Machine-learning estimates, not calculations

Cu(111) on ScN(001) (rock salt structure) was studied in ML-r²SCAN+rVV10 (remark: this method failed its lab check), where its work of separation equals 1.56 J/m².
Within ML-r²SCAN+rVV10, cubic MgS(100) covered by cubic CuCl(100) is found to have a work of separation of 0.67 J/m².
Within ML-r²SCAN+rVV10, cubic PtSn₂(111) covered by cubic CoGa(111) is found to have a work of separation of 2.22 J/m².
cubic Pd₃Sn(111) covered by tetragonal BaNb₄O₆(001) was studied in ML-r²SCAN+rVV10, where its work of separation equals 1.4 J/m².
tetragonal NbRu(101) covered by Mn5Si3-type Ti₅Si₃(101̄1) was studied in ML-r²SCAN+rVV10, where its work of separation equals 4.26 J/m².
Within ML-r²SCAN+rVV10, hexagonal Be(101̄1) covered by hexagonal Ti(101̄0) is found to have a work of separation of 3.79 J/m².
Within ML-r²SCAN+rVV10, Pm-3n Cr3Si(100) on P63/mmc AuSn(10-11) is found to have a work of separation of 2.9 J/m².
Within ML-r²SCAN+rVV10, rhombohedral TlBiS₂(011̄2) covered by hexagonal ZnS(101̄0) [4H polytype] is found to have a work of separation of 0.61 J/m².
Within ML-r²SCAN+rVV10, cubic ZnTe(110) covered by rhombohedral RbSmO₂(101̄4) is found to have a work of separation of 0.47 J/m².
Within ML-r²SCAN+rVV10, Y(0001) on PtCoO2(11−20) (delafossite structure) (remark: this method has passed no lab check, and failed one on pairs that react) is found to have a work of separation of 4.74 J/m².
Ir(001) on top of SrO(110) (rock salt structure) was studied in ML-r²SCAN+rVV10 (remark: this method failed a lab check: a work of adhesion's change between two substrates), where its work of separation equals 1.84 J/m².
Pnnm CuSe2(010) on R-3m BaGeF6(01-12) was studied in ML-r²SCAN+rVV10 (remark: this method failed a lab check: work of separation), where its work of separation equals 0.3 J/m².
Within ML-r²SCAN+rVV10, P-3m1 PtSe2(0001) on P63/mmc V2AlC(0001) is found to have a work of separation of 2.57 J/m².
Within ML-r²SCAN+rVV10, hexagonal Hf(101̄1) covered by tetragonal ZrAl₃(001) is found to have a work of separation of 3.85 J/m².
Within ML-r²SCAN+rVV10, hexagonal CdSe(101̄0) covered by β-TeO₃(0001) is found to have a work of separation of 1.62 J/m².
rhombohedral LaAlO₃(112̄0) covered by monoclinic ScTaO₄(110) was studied in ML-r²SCAN+rVV10, where its work of separation equals 2.24 J/m².